Si₀.₅₁Al₀.₄₉O₀.₈₇₇N₀.₅₈₅ glass was studied in ML-DFT-r2SCAN (remark: a learned potential made the glass), where its predicted band gap including tail states equals 3.42 eV.

Within ML-DFT-HSE06, Si₀.₆Y₀.₄O₀.₉N₀.₆ glass (remark: a learned potential made the glass) is found to have a predicted band gap including tail states of 4.35 eV.